Machine-learning estimates, not calculations

Compound & Space group & Case & Method & Remark & Position of the 0/-1 level above the VBM [eV] \\
\hline
α-quartz GeO2 & P3121 & complex of In substituting for Ge and Ti replacing a Ge atom & estimated HSE06 & shallow levels aren't counted & 1.53 \\